Estimated by a model fitted to DFT

We ran ML-estimated r2SCAN+rVV10 on the Hf$_{5}$Ge$_{3}$(10$\bar{1}$0) (P6$_{3}$/mcm)/TbMg(100) (Pm$\bar{3}$m) interface and found that its W$_{sep}$ is 2.93 J m-2.

We ran ML-estimated r2SCAN+rVV10 on the NbRu(110) (P4/mmm)/ZrSiS(001) (P4/nmm) interface and found that its W$_{sep}$ is 2.36 J m-2.

When the ScGe(010) (Cmcm)/KLaO$_{2}$(0001) (R$\bar{3}$m) interface is calculated with ML-estimated r2SCAN+rVV10 (remark: this method failed a lab check: work of separation), the W$_{sep}$ is 0.29 J m-2.

When the PdGe(011) (Pnma)/KErTe$_{2}$(11$\bar{2}$0) (R$\bar{3}$m) interface is calculated with ML-estimated r2SCAN+rVV10 (remark: this method failed a lab check: work of separation), the W$_{sep}$ is 0.88 J m-2.

When the Zr$_{2}$Ni(110) (I4/mcm)/Li$_{3}$Sb(111) (Fm$\bar{3}$m) interface is calculated with ML-estimated r2SCAN+rVV10 (remark: this method failed a lab check: work of separation), the W$_{sep}$ is 1.53 J m-2.

We ran ML-estimated r2SCAN+rVV10 on the MoO$_{2}$(100) (P2$_{1}$/c)/ScAlN$_{2}$(100) (Pmc2$_{1}$) [wurtzite (11-20)] interface (remark: this method failed a lab check: work of separation) and found that its W$_{sep}$ is 2.89 J m-2.

We ran ML-estimated r2SCAN+rVV10 on the MgGeP$_{2}$(101) (I$\bar{4}$2d)/MgGeAs$_{2}$(001) (I$\bar{4}$2d) interface and found that its W$_{sep}$ is 1.44 J m-2.

When the Pt(111) (Fm$\bar{3}$m)/CaMg$_{2}$As$_{2}$(10$\bar{1}$1) (P$\bar{3}$m1) interface is calculated with ML-estimated r2SCAN+rVV10 (remark: this method failed a lab check: work of separation), the W$_{sep}$ is 1.92 J m-2.

We ran ML-estimated r2SCAN+rVV10 on the FePt(101) (P4/mmm)/CoGa(111) (Pm$\bar{3}$m) interface and found that its W$_{sep}$ is 3.72 J m-2.

When the Nb$_{2}$C(100) (Pnma)/Ac(100) (Fm$\bar{3}$m) interface is calculated with ML-estimated r2SCAN+rVV10, the W$_{sep}$ is 2.43 J m-2.

We ran ML-estimated r2SCAN+rVV10 on the Y$_{5}$Ge$_{3}$(0001) (P6$_{3}$/mcm)/CdS(111)B (F$\bar{4}$3m) interface (remark: this method failed a lab check: work of separation) and found that its W$_{sep}$ is 2.28 J m-2.

We ran ML-estimated r2SCAN+rVV10 on the CoB(001) (Pnma)/Na(100) (Im$\bar{3}$m) interface and found that its W$_{sep}$ is 1.59 J m-2.